{"compound": "monoclinic AcS2H", "space_group": "P2_1/m", "method": "ML-HSE06", "predicted band gap [eV]": 3.64}
{"compound": "tetragonal Hf7Te7H12O4", "space_group": "P4/mmm", "method": "ML-HSE06", "predicted band gap [eV]": 0.08}
{"compound": "triclinic C14H14Cd2I2P4", "space_group": "P-1", "method": "ML-HSE06", "predicted band gap [eV]": 3.58}
{"compound": "orthorhombic Pb3Ru8SnSe4O12", "space_group": "Cmmm", "method": "ML-HSE06", "predicted band gap [eV]": 0.09}
{"compound": "KSb2O4(NO4)", "space_group": "C2/m", "method": "ML-HSE06", "predicted band gap [eV]": 3.73}
{"compound": "monoclinic CdH4P2O4", "space_group": "C2/c", "method": "ML-HSE06", "predicted band gap [eV]": 6.37}
{"compound": "Sr2ErNd3O6", "space_group": "P4/mmm", "method": "ML-HSE06", "remark": "4f levels left out", "predicted band gap [eV]": 0.00}
{"compound": "rhombohedral IrBi7O12", "space_group": "R-3", "method": "ML-HSE06", "predicted band gap [eV]": 1.98}
{"compound": "tetragonal Ca2YU2O12As", "space_group": "I4_1/a", "method": "ML-HSE06", "predicted band gap [eV]": 4.16}
{"compound": "monoclinic ErNaP4O12", "space_group": "P2_1/c", "method": "ML-HSE06", "remark": "4f levels left out", "predicted band gap [eV]": 7.74}
{"compound": "triclinic YLa5Ge4", "space_group": "P1", "method": "ML-HSE06", "predicted band gap [eV]": 0.00}
{"compound": "monoclinic Co3Eu2O8", "space_group": "C2/m", "method": "ML-HSE06", "predicted band gap [eV]": 1.87}
{"compound": "triclinic Ca4Si2PoSe6", "space_group": "P-1", "method": "ML-HSE06", "predicted band gap [eV]": 2.20}
{"compound": "K2SeBr6", "space_group": "P4/mnc", "method": "ML-HSE06", "predicted band gap [eV]": 2.51}
{"compound": "triclinic In12IMo5O24", "space_group": "P1", "method": "ML-HSE06", "predicted band gap [eV]": 0.95}
{"compound": "triclinic OsCu2RbCl8", "space_group": "P-1", "method": "ML-HSE06", "predicted band gap [eV]": 0.89}